# Properties predicted by machine learning for possibly hypothetical materials (not first-principles results)

With an ML model of a dielectric-dependent hybrid+SOC, we obtain for the junction between BaTi0.25Hf0.75O3 and BaSnO3, (001) orientation, at the in-plane lattice constant of Ca0.5Pb0.5Zr0.5Ge0.5O3 (remark: this method failed a lab check) a valence band offset Ev(BaHf0.75Ti0.25O3) − Ev(BaSnO3) of 0.41 eV. Calculations on I4/mcm W5Si3(100)/R-3c FeF3(01-12) with ML-r2SCAN+rVV10 (remark: this method failed a lab check) yield a separation work of 1.45 J/m². Calculations on the (110) surface of Zn2GeSiN4 [Pna21] with ML-r2SCAN+rVV10 yield an ionization potential of 5.30 eV. Calculations on the (113) surface plane of PtCuZn2 [P4/mmm] with ML-r2SCAN meta-GGA yield a NH3 adsorption energy (r2SCAN) of -0.74 eV. Calculations on interstitial Dy in WMoSe4 [P-6m2] with ML-DD-RSH-CAM (remark: further charges may be stable; 4f levels left out) yield a (+/0) defect level above the top of the valence band of 1.18 eV. With ML-r2SCAN with HSE06 band edges, we obtain for the PdAs2/AlGaAs2(001) interface (remark: this method failed a lab check) a barrier height ΦBn of 1.15 eV. Calculations on the O–S antisite pair in Nd2TiGa2SO6 [C222] (charge: 0) with ML-r2SCAN meta-GGA yield an energy cost of swapping two nearby atoms of 2.30 eV. Calculations on Pnma MoO3(100)/R-3m Ba3Nb2O8(0001) with ML-r2SCAN+rVV10 (remark: this method failed a lab check) yield a separation work of 0.32 J/m². Calculations on BeZn3(CO3)4 [R-3] with ML-r2SCAN meta-GGA (remark: without LO-TO splitting) yield a highest phonon wavenumber at q = 0 (without LO–TO splitting) of 1494 cm-1. With ML-r2SCAN meta-GGA, we obtain for the (111) surface of GeSCl2 [Pnna] an ionization potential of 7.31 eV. Calculations on Bi2Cu(SeO3)4 [P21/c] with ML-r2SCAN+U yield an estimated bandgap energy of 2.37 eV. Calculations on Ta6Co6Si [P-3m1] with ML-r2SCAN meta-GGA yield an estimated bandgap energy of 0.00 eV. With ML-DD-r2SCANH with spin-orbit coupling, we obtain for BiGeSbO6 [P-31c] an estimated bandgap energy of 4.13 eV. With ML-r2SCAN+U, we obtain for MnV3Po2O12 [P21/c] (T/K = 300) a phonon thermal conductivity of the isotopically pure crystal of 1.81 W/mK. Calculations on Na3Cu2O4 [Cmcm] with ML-r2SCAN meta-GGA (remark: without LO-TO splitting) yield a highest phonon wavenumber at q = 0 (without LO–TO splitting) of 624 cm-1. With ML-r2SCAN meta-GGA, we obtain for the (011) surface of Ag16BiB15O32 [P1] (from the bulk band edges) an ionization potential of 5.69 eV. With ML-r2SCAN meta-GGA, we obtain for the (110) surface plane of CsC5 [C2/c] a surface energy per unit area of 0.25 J/m². Calculations on bilayer NbOCl2 with ML-r2SCAN+rVV10 (remark: this method failed a lab check) yield an interfacial work of separation of 0.218 J/m². With ML-r2SCAN meta-GGA, we obtain for CaMg2CrN4 [Pmn21] an ion-clamped dielectric constant of 5.56. Calculations on N_S in AgZn3InS5 [P1] (at the chemical potential limit most favorable to the defect) with ML-r2SCAN with HSE06 band edges (remark: further charges may be stable) yield an E_form (EF at midgap) of 2.91 eV. With ML-r2SCAN+rVV10, we obtain for bismuth gallium tellurium oxide glass (Bi0.55Ga0.34Te0.11O1.555) (remark: a learned potential made the glass) a density of 7.18 g/cm3. Calculations on the VNi2/SiGe(100) interface with ML-r2SCAN meta-GGA yield an energy per unit interface area of 0.21 J/m². Calculations on Pm-3m KMgF3(100)/I-42d CdSiAs2(110) with ML-r2SCAN+rVV10 with HSE06 band edges yield a valence band offset Ev(KMgF3) − Ev(CdSiAs2) of -4.54 eV. Calculations on PbPd2Cl6 [Pnnm] with ML-r2SCAN+U yield an estimated bandgap energy of 1.30 eV.